Learned estimates of DFT results for real and hypothetical materials (not simulated directly)

crystal & theory & remark & predicted Tauc bandgap E$_{g}$ [eV] \\
\hline
amorphous Si57Nb43 oxynitride with 5% N & ML-r2SCAN with HSE06's shift & a learned potential made the glass; this method failed a lab check & 4.27 \\
glassy Se$_{59}$Ag$_{22}$Ga$_{19}$ & ML-r2SCAN with HSE06's shift & a learned potential made the glass; this method failed a lab check & 1.08 \\
glassy In$_{2}$O$_{3}$-Nb$_{2}$O$_{5}$-ZnO-Ta$_{2}$O$_{5}$ (molar ratio 43.9:38.3:13.1:4.7) & ML-r2SCAN with HSE06's shift & a learned potential made the glass; this method failed a lab check & 3.95 \\
amorphous Zn36Sn25Fe23W16 oxide & ML-r2SCAN with HSE06's shift & a learned potential made the glass; this method failed a lab check & 3.58 \\
glassy HfO$_{2}$-Al$_{2}$O$_{3}$-ZrO$_{2}$ (molar ratio 57.5:14.9:27.6) & ML-r2SCAN with HSE06's shift & a learned potential made the glass; this method failed a lab check & 5.39 \\
glassy B$_{2}$O$_{3}$-CaO-SiO$_{2}$-Al$_{2}$O$_{3}$ (molar ratio 52.8:25.2:17.3:4.7) & ML-r2SCAN with HSE06's shift & a learned potential made the glass; this method failed a lab check & 7.21 \\
amorphous Ta53K32P15 oxide & ML-r2SCAN with HSE06's shift & a learned potential made the glass; this method failed a lab check & 4.82 \\
glassy Si$_{0.55}$Y$_{0.45}$O$_{1.59}$N$_{0.12}$ & ML-r2SCAN with HSE06's shift & a learned potential made the glass; this method failed a lab check & 5.62 \\